Estimates for ideal, clean interfaces

surrogate r2SCAN+rVV10 run on Fm-3m Cu(111) on Pm-3m YZn(100) finished: ideal work of separation = 3 J/m²
surrogate r2SCAN+rVV10 run on L12 ThRh3 (100)/tetragonal Hf2Si (101) finished: ideal work of separation = 5.4 J/m²
surrogate r2SCAN+rVV10 run on rhombohedral Y6WO12 (10-11)/rhombohedral KBrO3 (11-20) finished: ideal work of separation = 1 J/m²
surrogate r2SCAN+rVV10 run on hexagonal MoTe2 (0001)/trigonal MgBe2N2 (0001) finished: ideal work of separation = 0.3 J/m²
surrogate r2SCAN+rVV10 run on delafossite PtCoO2 (0001)/tetragonal TmOI (001) (remark: this method failed a lab check: work of separation) finished: ideal work of separation = 1.4 J/m²
surrogate r2SCAN+rVV10 run on Fm-3m YB12(110) on Fd-3m TiW(110) [bcc (110)] finished: ideal work of separation = 5.5 J/m²
surrogate r2SCAN+rVV10 run on Cu (001) deposited on Sc2O3 (110) (remark: this method failed a lab check: a work of adhesion's change between two substrates) finished: ideal work of separation = 1.2 J/m²
surrogate r2SCAN+rVV10 run on Cmcm HfSi2(021) on R-3m PdCoO2(01-15) finished: ideal work of separation = 3.4 J/m²
surrogate r2SCAN+rVV10 run on tetragonal SrNb4O6 (001)/Pu2C3-type Y2C3 (100) finished: ideal work of separation = 1.8 J/m²
surrogate r2SCAN+rVV10 run on trigonal CaMg2Bi2 (0001)/cubic CdS (110) finished: ideal work of separation = 0.9 J/m²
surrogate r2SCAN+rVV10 run on H-phase Ti2AlN (0001)/bcc Cs (110) finished: ideal work of separation = 0.8 J/m²
surrogate r2SCAN+rVV10 run on Ag (001) deposited on V-terminated V3Si (001) (remark: this method has passed no lab check, and failed one on pairs that react) finished: ideal work of separation = 2.5 J/m²
surrogate r2SCAN+rVV10 run on hexagonal TlInS2 (0001)/monoclinic Y2Si2O7 (110) finished: ideal work of separation = 0.3 J/m²
surrogate r2SCAN+rVV10 run on cubic AuZn (100)/cubic CaTe (100) (remark: this method failed a lab check: work of separation) finished: ideal work of separation = 0.9 J/m²
surrogate r2SCAN+rVV10 run on RuAl (110) deposited on α-cristobalite-structured SiO2 (101) (remark: this method failed a lab check: a work of adhesion's change between two substrates) finished: ideal work of separation = 0.4 J/m²
surrogate r2SCAN+rVV10 run on cubic HfRu (110)/face-centered cubic Pt (100) finished: ideal work of separation = 5.4 J/m²
surrogate r2SCAN+rVV10 run on tetragonal WSi2 (001)/tetragonal V8N (100) finished: ideal work of separation = 5 J/m²
surrogate r2SCAN+rVV10 run on Pm-3m LiTl(110) on Pnma Ca2Ge(100) (remark: this method failed a lab check: work of separation) finished: ideal work of separation = 0.9 J/m²
surrogate r2SCAN+rVV10 run on P4/mmm PdHg(110) on P21/c MoO2(010) finished: ideal work of separation = 0.8 J/m²
surrogate r2SCAN+rVV10 run on orthorhombic perovskite YScO3 (100)/monoclinic LaTaO4 (001) finished: ideal work of separation = 1.6 J/m²
surrogate r2SCAN+rVV10 run on monoclinic MoO2 (010)/TiSi2 (001) [Fddd] finished: ideal work of separation = 2.3 J/m²
surrogate r2SCAN+rVV10 run on P6/mmm ThNi2(10-10) on Fm-3m Cs2ZrCl6(110) (remark: this method failed a lab check: work of separation) finished: ideal work of separation = 0.5 J/m²
surrogate r2SCAN+rVV10 run on I4/mmm ZrAl3(101) on Pm-3m CoAl(110) finished: ideal work of separation = 3.2 J/m²
surrogate r2SCAN+rVV10 run on hexagonal Nd (0001)/hexagonal MoP (10-10) finished: ideal work of separation = 3.4 J/m²